LiPtSb (space group P42/mmc)
functional: ML-r2SCAN
ħω_p: 5.96 eV

La3Y2Al6Sb2Pd16 (space group R3m)
functional: ML-r2SCAN
ħω_p: 2.89 eV

Mg8Al6Zn16In9 (space group P4/mmm, #123)
functional: ML-r2SCAN
ħω_p: 6.08 eV

Hf5Zr8ScV16Mo2 (space group P222, #16)
functional: ML-r2SCAN
ħω_p: 1.75 eV

Mo2ClI8 (space group P-1, #2)
functional: ML-r²SCAN+U+rVV10
ħω_p: 0.84 eV

La3Co2Zn9 (space group Immm, #71)
functional: ML-r2SCAN
ħω_p: 2.51 eV

Ca8Mg2Au (space group C2/m, #12)
functional: ML-r2SCAN
ħω_p: 2.95 eV

Ti2Rh4As3P (space group R3m, #160)
functional: ML-r2SCAN
ħω_p: 2.47 eV

Mg2CuAu3 (space group Cmmm, #65)
functional: ML-r2SCAN
ħω_p: 7.93 eV

Au2TiTe6 (space group P-31m)
functional: ML-r2SCAN
ħω_p: 3.97 eV

Cd3HfNi8 (space group P3m1)
functional: ML-r2SCAN
ħω_p: 3.14 eV

Zr5Zn2In3Cu5Ni3Pt2 (space group P3m1, #156)
functional: ML-r2SCAN
ħω_p: 2.53 eV

Sr2AgZn3Ga4 (space group P-4m2, #115)
functional: ML-r2SCAN
ħω_p: 5.65 eV

CaCd6Ga3Pd3 (space group P1, #1)
functional: ML-r2SCAN
ħω_p: 4.25 eV

YMn2PN (space group Cmcm, #63)
functional: ML-r2SCAN
ħω_p: 1.89 eV

MgSnGeRu2O9 (space group P-31c, #163)
functional: ML-r2SCAN
ħω_p: 1.10 eV